Every entry in this file is a machine-learned estimate of what the listed functional would return, not a calculated or measured result. Some random noise has been added.

For F at a site normally held by Ge in the first coordination shell of interstitial Ta in SiGe, estimated HSE06 gives the defect binding energy (pair and separate parts all uncharged, positive means bound) as 2.1 eV.
The binding energy (neutral pair relative to its separate neutral parts, positive if bound) obtained with estimated HSE06 for an extra S atom between lattice sites in the first coordination shell of Li occupying one Si site in silicon is 3.2 eV.
We consider the C_i defect and a substitutional Ag atom side by side in silicon, for which the estimated HSE06 defect binding energy (pair and separate parts all uncharged, positive means bound) is 1.5 eV.
With the estimated HSE06 functional, the binding energy (separated minus paired, all defects neutral) for the nearest-neighbour configuration of one Sb atom in place of a host Ge atom and P at a site normally held by Ge in SiGe (F-43m) works out to 0.2 eV.
The estimated HSE06 value of the neutral-state binding energy for the 1NN complex of an interstitial Ni atom with substitutional S in germanium is 1.1 eV.
